Estimated by a model fitted to DFT

Calculations on Mo3Ga(100) on Mg(0001) with surrogate r2SCAN+rVV10 yield a work of interfacial separation of 2.44 J m⁻². Calculations on NbIr(110) on SrHg(110) with surrogate r2SCAN+rVV10 yield a work of interfacial separation of 2.29 J m⁻². With surrogate r2SCAN+rVV10, we obtain for Fd-3m LaRu2(100) on P6/mmm HfB2(11-20) a work of interfacial separation of 4.29 J m⁻². With surrogate r2SCAN+rVV10, we obtain for Cr5B3(001) on LaCuOS(102) (remark: this method failed a lab check: work of separation) a work of interfacial separation of 2.3 J m⁻². With surrogate r2SCAN+rVV10, we obtain for CuBr(110) on Li3Sb(110) a work of interfacial separation of 0.76 J m⁻². With surrogate r2SCAN+rVV10, we obtain for Pm-3m TbMg(100) on P6/mmm YSi2(10-10) a work of interfacial separation of 2.68 J m⁻². Calculations on TaC(100) on PtS(001) with surrogate r2SCAN+rVV10 (remark: this method failed a lab check: work of separation) yield a work of interfacial separation of 0.99 J m⁻². With surrogate r2SCAN+rVV10, we obtain for TiN(001)/Al-ended Ta2AlC(0001) (remark: this method has passed no lab check, and failed one on pairs that react) a work of separation (WoS) of 1.6 J m⁻². Calculations on Tc(0001) on SbI3(0001) with surrogate r2SCAN+rVV10 (remark: this method failed a lab check: work of separation) yield a work of interfacial separation of 1.21 J m⁻². Calculations on LuRh2(111) on Ti2AlN(0001) with surrogate r2SCAN+rVV10 yield a work of interfacial separation of 5.6 J m⁻². With surrogate r2SCAN+rVV10, we obtain for Ta4AlC3(0001) on Hf(10-10) a work of interfacial separation of 4.42 J m⁻². Calculations on TiSi2(010) [Fddd] on HoRh(110) with surrogate r2SCAN+rVV10 yield a work of interfacial separation of 3.04 J m⁻².